Formula  Space group  Case  Theory  Remark  Result
amorphous Si17Ge9Se74  -  -  ML-r²SCAN+D3  a learned potential made the glass  formation energy -0.24 eV per atom
Ca3MgPd8  R3m  -  ML-DFT-r2SCAN  -  shear elastic modulus 37.1 GPa
YScPt2Ga2  P-3m1  -  ML-DFT-r2SCAN  -  E_f -1.15 eV per atom
Bi2Ir2O7(111) [Fd-3m] deposited on Ta3N5(110) [Cmcm]  -  -  ML-r²SCAN+rVV10  this method failed a lab check  work of separation W_sep 1.95 J/m^2
Ba2In3AgGe4  P-4m2  neutral Ba vacancy (V_Ba), Ba-rich conditions  ML-DFT-r2SCAN  -  energy of formation 3.20 eV
HgMg4Te5  P21  (10-3) surface  ML-r²SCAN+rVV10  -  surface energy 0.38 J/m^2
AlAuPb  F-43m  -  ML-r²SCAN+rVV10  -  shear elastic modulus 16.4 GPa
Ba2SnSiAs4  I-4  Sn vacancy (V_Sn)  ML-r²SCAN with HSE06 band edges  further charges may be stable  (+/0) donor level above the valence band 0.38 eV
Ag2GeSeS2  Imm2  -  ML-r²SCAN+rVV10  -  shear elastic modulus 12.7 GPa
KCeLiWO6  R3m  -  ML-r²SCAN+U  -  electron effective mass m* 28 m_e
groatite (NaCaMn2(HPO4)2(PO4))  -  (010) surface, from the bulk band edges  ML-DFT-HSE06  -  VBM depth below vacuum 6.52 eV
FrPuO4  P4/mmm  -  ML-DFT-HSE06  -  ε_inf 4.43